| Compound | Symmetry | Theory | Formation energy per atom [eV per atom] |
|---|---|---|---|
| Ba2Sr4Ti8N7 | P-31m | ML-DFT (r2SCAN) | -1.1 |
| Ge7Ti2O9 | P-62m | ML-r²SCAN+U | -1.7 |